Surrogate-model predictions

GaSb (gallium(III) antimonide) (F-43m), interstitial W (W_i) diffusion, zinc-blende, +2 charge state
functional: estimated HSE
migration barrier: 1.33 eV

Y3Al5O12 (yttrium aluminium garnet) (Ia-3d), vacancy-mediated Se diffusion on the O sublattice, garnet, neutral
functional: ML-predicted r²SCAN
migration barrier: 3.68 eV

ZrO2 (zirconium(IV) oxide) (P42/nmc), vacancy-mediated N diffusion on the O sublattice, tetragonal, -1 charge state
functional: ML-estimated r²SCAN
migration barrier: 2.32 eV

MgO (magnesium monoxide) (Fm-3m), interstitial Mn (Mn_i) diffusion, rock-salt, +1 charge state
functional: ML-r²SCAN
migration barrier: 0.66 eV